ML estimates for possibly hypothetical materials (not simulated directly):

NaTlBi4 in #63 by ML-r²SCAN+rVV10 → ρλ 19.0 ×10⁻¹⁶ Ω m²
AlVO4 in P3121, (10-10) surface by ML-r2SCAN meta-GGA → E_SS − E_V (filled surface states) 0.72 eV
InSbIr4Ga2 in #123 by ML-r2SCAN meta-GGA → cohesive energy E_c including the spin-orbit interaction 4.66 eV per atom
LuWO4 in #15 by ML-r²SCAN+U → Poisson's ratio σ 0.302